compound & space group & system & method & ionization potential [eV] \\
\hline
BaZrSiO5 & C2/c & (11-1) surface, from the bulk band edges & ML-r²SCAN & 6.04 \\
Ni3Fe4V3P8Se24O8 & #88 & (1 0 1) face, from the bulk band edges & ML-r2SCAN+U & 5.81 \\
PbZn3O4 & Pmn21 & (110) surface, from the bulk band edges & ML-r²SCAN & 5.58 \\
ordered Cd0.25Zn0.75S & #14 & (0 1 0) face, from the bulk band edges & ML-HSE & 6.70 \\
double perovskite UMgSr2O6 & - & (0 1 0) face, from the bulk band edges & ML-HSE & 7.24 \\
AcYS3 & #62 & (1 0 0) face, from the bulk band edges & ML-r2SCAN+rVV10 & 6.11 \\
Ca3Sc4V6O24 & P-1 & (001) surface, from the bulk band edges & ML-r2SCAN+U & 7.50 \\
ScY2Rb3Se2S4 & #164 & (01-11) face, from the bulk band edges & ML-r2SCAN+rVV10 & 4.46 \\